Sr2AuO2I (space group P21/m) was studied in ML-r2SCAN+rVV10, where its m_e* equals 0.91 m₀. hexagonal barium indium niobium nitride (BaInNb₂N₅) (space group P6̄m2) was studied in ML-r2SCAN+rVV10, where its m_e* equals 0.58 m₀. KLiGd2O4 (space group Cmcm) was studied in ML-r2SCAN, where its m_e* equals 0.99 m₀. monoclinic Mo₃O₅(ONa) (space group Cm) was studied in ML-r2SCAN+U, where its m_e* equals 4.3 m₀. Within ML-r2SCAN, monoclinic C₄H₉CuNO₃ (space group P2₁/c) is found to have a m_e* of 25.5 m₀. Within ML-r2SCAN, orthorhombic barium aluminum telluride (BaAl₄Te₇) (space group Pnma) is found to have a m_e* of 0.55 m₀. Within ML-r2SCAN+U, BaGdFeO4 (space group Pnma) is found to have a m_e* of 9.8 m₀. Sr2NH (space group R-3m) was studied in ML-r2SCAN, where its m_e* equals 0.68 m₀. NdBiAl2O6 (space group R3) was studied in ML-r2SCAN+rVV10, where its m_e* equals 0.66 m₀. Within ML-r2SCAN+rVV10, C14H16ZnN2O12 (space group P-1) is found to have a m_e* of 6.1 m₀. LiTi3Be4AsO13 (space group Cm) was studied in ML-r2SCAN, where its m_e* equals 3.4 m₀. tetragonal silver gallium tin selenide (AgGaSnSe₄) (space group I4̄) was studied in ML-r2SCAN+rVV10, where its m_e* equals 0.176 m₀. Within ML-r2SCAN+rVV10, Cs2Pb3Br8 (space group C2/m) is found to have a m_e* of 0.69 m₀. Within ML-r2SCAN, triclinic rubidium sodium gallium sulfide (Rb₃Na₁₅Ga₄S₁₅) (space group P1̄) is found to have a m_e* of 0.34 m₀. orthorhombic magnesium lanthanum iron oxide (MgLaFeO₄) (space group Pnma) was studied in ML-r2SCAN+U, where its m_e* equals 11.7 m₀. NaLi3Mg4Sb4 (space group P-43m) was studied in ML-r2SCAN+rVV10, where its m_e* equals 0.35 m₀. monoclinic ordered MgI₁.₅Cl₀.₅ (space group C2/m) was studied in ML-r2SCAN+U+rVV10, where its m_e* equals 0.51 m₀. triclinic potassium bichromate (K₂Cr₂O₇) (space group P1̄) was studied in ML-HSE06 with spin-orbit coupling where it matters, over all directions, where its m_e* equals 16.2 m₀. Within ML-r2SCAN, Sr3CaOs2O9 (space group R-3c) is found to have a m_e* of 3.3 m₀. Within ML-r2SCAN, monoclinic GeSb₃O₆ (space group P2₁) is found to have a m_e* of 1.64 m₀. Be10H22 (space group P-1) was studied in ML-r2SCAN+rVV10, where its m_e* equals 1.31 m₀. Within ML-r2SCAN+rVV10, trigonal titanium calcium bromide (TiCaBr₆) (space group P3̄1c) is found to have a m_e* of 6.4 m₀. Within ML-r2SCAN+rVV10, without spin-orbit coupling, over all directions, SrCdF4 (space group I41/amd) is found to have a m_e* of 0.54 m₀. orthorhombic strontium lead copper sulfide (SrPb₆Cu₂S₈) (space group C222) was studied in ML-r2SCAN+rVV10, without spin-orbit coupling, over all directions, where its m_e* equals 0.29 m₀.